{"formula": "Na3TaBr3S", "sg": "R3m, no. 160", "xc": "ML-HSEsol", "formation enthalpy [eV atom⁻¹]": -1.30}
{"formula": "La0.5Bi0.5ScO3/SrZr0.5Sn0.5O3 (substrate: La0.5Y0.5Al0.25Lu0.75O3(001))", "xc": "an ML model of a dielectric-dependent hybrid + SOC", "remark": "this method failed a lab check", "valence band lineup (La0.5Bi0.5ScO3 measured from SrZr0.5Sn0.5O3) [eV]": 1.37}
{"formula": "a-Te-Si-Ge-Se (27 at.% Si, 21 at.% Ge and 5 at.% Se, balance Te)", "xc": "ML-r²SCAN with HSE06's shift", "remark": "a learned potential made the glass; this method failed a lab check", "predicted E_Tauc [eV]": 0.88}
{"formula": "ordered Cd0.75Zn0.25Cl2", "sg": "R-3m, no. 166", "xc": "ML-r²SCAN and r²SCAN+rVV10", "static dielectric constant": 6.8}